Machine-learning estimates, not calculations

ML-predicted hybrid DFT (HSE06) run on 4H-SiC, F_i–N_i complex (remark: shallow levels aren't counted) finished: transition level above valence band (+1/0) = 0.92 eV
ML-predicted hybrid DFT (HSE06) run on ferroelectric orthorhombic HfO2, Mn_Hf–Sc_Hf complex (remark: shallow levels aren't counted) finished: transition level above valence band (0/-1) = 1.44 eV